Surrogate-model predictions

We ran ML-estimated r²SCAN+rVV10 on Fd-3m ZnAl2O4(110) on I4mm Pb2ZrTiO6(100) [perovskite (110)] and found that its ideal work of separation is 3 J/m².

When the HfB2(10-11) (P6/mmm)/Nb(111) (Im-3m) interface is calculated with ML-estimated r²SCAN+rVV10, the ideal work of separation is 4.1 J/m².

When the HfSi(001) (Pnma)/La2O3(01-11) (P-3m1) interface is calculated with ML-estimated r²SCAN+rVV10 (remark: this method failed a lab check: work of separation), the ideal work of separation is 1.8 J/m².

We ran ML-estimated r²SCAN+rVV10 on Pnma ZrPtGe(001) on Fm-3m Ir(100) and found that its ideal work of separation is 4.6 J/m².

When Pm-3m CoGa(111) on P63/mmc Lu(0001) is calculated with ML-estimated r²SCAN+rVV10, the ideal work of separation is 4.4 J/m².

When the Ag2SiS3(001) (P2_1/c)/CaS(100) (Fm-3m) interface is calculated with ML-estimated r²SCAN+rVV10, the ideal work of separation is 0.6 J/m².

When the K(100) (Im-3m)/CoPt(100) (P4/mmm) interface is calculated with ML-estimated r²SCAN+rVV10, the ideal work of separation is 1.7 J/m².

We ran ML-estimated r²SCAN+rVV10 on the Ti2Se(110) (Pnnm)/NdCd(110) (Pm-3m) interface and found that its ideal work of separation is 2.5 J/m².

We ran ML-estimated r²SCAN+rVV10 on the NbAs2(10-1) (C2/m)/Y2SiO5(20-1) (C2/c) interface (remark: this method failed a lab check: work of separation) and found that its ideal work of separation is 0.9 J/m².

When the Pt2Si3(0001) (P6_3/mmc)/PtSi(011) (Pnma) interface is calculated with ML-estimated r²SCAN+rVV10, the ideal work of separation is 2.4 J/m².

When a Rh(001)/Si-terminated caesium chloride-type RuSi(111) stack is calculated with ML-estimated r²SCAN+rVV10 (remark: this method has passed no lab check, and failed one on pairs that react), the ideal work of separation is 4.9 J/m².

When the Nb3Au(110) (Pm-3n)/Ni2In3(01-11) (P-3m1) interface is calculated with ML-estimated r²SCAN+rVV10, the ideal work of separation is 3.2 J/m².